Surrogate-model predictions for materials that may not exist.

crystal, symmetry, case, theory, remark, result
Ge₀.₉P₀.₁O₁.₆₇N₀.₁₉ gate dielectric on gallium nitride, -, -, ML-r²SCAN with hybrid band edges, a learned potential made the glass; this method failed a lab check, ΔE_c (Ge₀.₉P₀.₁O₁.₆₇N₀.₁₉ relative to GaN) 1.0 eV
Sr2YInS5, Cmc21, "(132) surface, from the bulk band edges", ML-HSE, -, IP 6.1 eV
Dy₃NiAlS₇, "P6₃, hexagonal", -, ML-r²SCANh, 4f levels left out, estimated E_gap 2.6 eV
"amorphous silicon zirconium niobium oxide (Zr/(Si+Zr+Nb) = 0.21, Nb/(Si+Zr+Nb) = 0.04)", -, -, ML-r²SCAN+rVV10, a learned potential made the glass, ρ 2.8 g/cm3
MgGe4O9, C2, -, ML-r²SCANh, -, electronic dielectric constant 3.1
"amorphous Sb–Te–Se (44 at.% Sb, 37 at.% Te and 19 at.% Se)", -, -, ML-r²SCAN+rVV10, a learned potential made the glass, ρ 5.7 g/cm3
ordered LiSrSb₀.₇₅As₀.₂₅, "P6₃/mmc, hexagonal", -, ML-r²SCAN, -, high-frequency dielectric constant ε_∞ (r2SCAN) 8
hexagonal niobium digermanide (101̄0)/tetragonal AlInAs₂(100) [zincblende (110)], -, -, ML-r²SCAN+rVV10 with HSE06 band edges, this method failed a lab check, n-type Schottky barrier height 0.7 eV
Al₃Co₂Si₁₆Ni₉, "C2, monoclinic", -, ML-r²SCAN, -, compression modulus 171 GPa
BSeBr(120) surface, "Pca2₁, orthorhombic", -, ML-r²SCAN+rVV10, -, surface energy σ 0.2 J/m^2
"amorphous zinc silicon indium oxide (Si/(Zn+Si+In) = 0.18, In/(Zn+Si+In) = 0.15)", -, -, ML-r²SCAN+rVV10, a learned potential made the glass, ρ 5.1 g/cm3
amorphous Sn60In26Zn7Al7 oxide, -, -, ML-r²SCAN, a learned potential made the glass, static relative permittivity 15